{"formula": "ZnMgCaCl6", "sg": "P2_1/c, monoclinic", "xc": "ML-r2SCAN+rVV10", "CBM effective mass [m0]": 0.50}